Output of a DFT surrogate:

Calculations on largely disordered Zr3Rh in contact with a-HfO2 with ML-r2SCAN (remark: a learned potential made the glass) yield a unrelaxed work of separation of 3.86 J/m².

With ML-r2SCAN, we obtain for W3Sb on amorphous SiO2 (remark: a learned potential made the glass) a unrelaxed work of separation of 0.15 J/m².

Calculations on Pd3Mn in contact with a-ZrO2 with ML-r2SCAN (remark: a learned potential made the glass) yield a unrelaxed work of separation of 1.30 J/m².

With ML-r2SCAN, we obtain for Ru3W in contact with a-HfO2, with 4.5 interfacial O atoms per nm² (remark: a learned potential made the glass) a unrelaxed work of separation of 2.51 J/m².

With ML-r2SCAN, we obtain for La3Cd in contact with a-ZrO2, with 2 interfacial O atoms per nm² (remark: a learned potential made the glass) a unrelaxed work of separation of 4.05 J/m².

With ML-r2SCAN, we obtain for crystalline NbTaN2 on amorphous HfO2 with 7 O/nm² between them (remark: a learned potential made the glass) a unrelaxed work of separation of 4.37 J/m².

Calculations on Ir3Be on amorphous SiO2 with ML-r2SCAN (remark: a learned potential made the glass) yield a unrelaxed work of separation of 1.09 J/m².

Calculations on HfAl in contact with a-HfSiO4 with ML-r2SCAN (remark: a learned potential made the glass) yield a unrelaxed work of separation of 1.90 J/m².

With ML-r2SCAN, we obtain for crystalline PtTiC2 on amorphous SiO2 (remark: a learned potential made the glass) a unrelaxed work of separation of 0.69 J/m².

Calculations on CuLa in contact with a-SiO2 with ML-r2SCAN (remark: a learned potential made the glass) yield a unrelaxed work of separation of 2.47 J/m².

With ML-r2SCAN, we obtain for TcSr in contact with a-ZrO2 (remark: a learned potential made the glass) a unrelaxed work of separation of 2.75 J/m².

With ML-r2SCAN, we obtain for Mg3Sr on amorphous HfO2 (remark: a learned potential made the glass) a unrelaxed work of separation of 2.09 J/m².

With ML-r2SCAN, we obtain for crystalline Hf3Ta in contact with a-HfO2 (remark: a learned potential made the glass) a unrelaxed work of separation of 4.02 J/m².

Calculations on Sn3Tc in contact with a-Al2O3 with ML-r2SCAN (remark: a learned potential made the glass) yield a unrelaxed work of separation of 0.37 J/m².

With ML-r2SCAN, we obtain for Re3Ti in contact with a-HfO2, with 2 interfacial O atoms per nm² (remark: a learned potential made the glass) a unrelaxed work of separation of 3.47 J/m².

Calculations on MgTi in contact with a-Al2O3 with ML-r2SCAN (remark: a learned potential made the glass) yield a unrelaxed work of separation of 1.92 J/m².

With ML-r2SCAN, we obtain for Ca3Au in contact with a-HfSiO4, with 4.5 interfacial O atoms per nm² (remark: a learned potential made the glass) a unrelaxed work of separation of 2.37 J/m².

With ML-r2SCAN, we obtain for crystalline Ag3Al on amorphous Al2O3 with 2 O/nm² between them (remark: a learned potential made the glass) a unrelaxed work of separation of 2.29 J/m².

Calculations on crystalline Ta3Al in contact with a-Al2O3, with 4.5 interfacial O atoms per nm² with ML-r2SCAN (remark: a learned potential made the glass) yield a unrelaxed work of separation of 2.33 J/m².

With ML-r2SCAN, we obtain for HfPt in contact with a-SiO2 (remark: a learned potential made the glass) a unrelaxed work of separation of 2.16 J/m².

Calculations on Be3Sn in contact with a-ZrO2 with ML-r2SCAN (remark: a learned potential made the glass) yield a unrelaxed work of separation of 2.55 J/m².

Calculations on NiPt in contact with a-ZrO2 with ML-r2SCAN (remark: a learned potential made the glass) yield a unrelaxed work of separation of 1.82 J/m².

Calculations on AlAg in contact with a-HfO2 with ML-r2SCAN (remark: a learned potential made the glass) yield a unrelaxed work of separation of 1.68 J/m².

With ML-r2SCAN, we obtain for Au3Os in contact with a-SiO2 (remark: a learned potential made the glass) a unrelaxed work of separation of 0.09 J/m².